Approximate values: calculated results with some random noise added.

We consider Zn replacing Al, Ga or In at the interface of In0.5Al0.5As grown on (001) In0.5Ga0.5As (0.72×10¹⁴ per cm²), for which the approximate DFT (r2SCAN) ΔE_seg (In0.5Ga0.5As bulk → interface) is 0.0 eV.
Note on Pb_Ge or Pb_Si at the Ge/Si0.25Ge0.75(001) heterointerface (0.79×10¹⁴ per cm²) (remark: the alloy is an ordered stand-in): ΔE_seg (Si0.25Ge0.75 bulk → interface) with approximate DFT (r2SCAN) is 0.05 eV.
Note that the approximate DFT (r2SCAN) ΔE_seg (GaN bulk → interface) for Se_N at the Al0.25Ga0.75N/GaN(0001) interface (2.85×10¹⁴ per cm²) is 0.0 eV.
Entry for Zn substituting for Ge or Si at the interface between Si0.5Ge0.5 and the Ge(001) substrate (1.55×10¹⁴ per cm²) (remark: the alloy is an ordered stand-in): approximate hybrid DFT (HSE06) solute segregation energy ΔE_seg referenced to a bulk-like site in Ge = about 0.13 eV.
Here the ΔE_seg (Si0.5Ge0.5 bulk → interface) for the Si0.5Ge0.5/Si(111) heterojunction with Na incorporated interstitially at the interface (1.95×10¹⁴ per cm²) (remark: the alloy is an ordered stand-in) is given by approximate DFT (r2SCAN) as about -0.05 eV.
